Surrogate-model predictions for real and hypothetical materials (not calculations):

ML-r2SCAN+U run on bismuth iron aluminum oxide Bi4FeAl3O12 in R3c, rhombohedral finished: shear modulus = 67 GPa
ML-DFT (r2SCAN) run on Sc6O in Pnma finished: shear modulus = 42 GPa
ML-r2SCAN+rVV10 run on BaAgAuSiTe4 in C2, monoclinic finished: shear modulus = 12 GPa
ML-r2SCAN+rVV10 run on C24H36F3TaO2 in P21/c, monoclinic finished: shear modulus = 5 GPa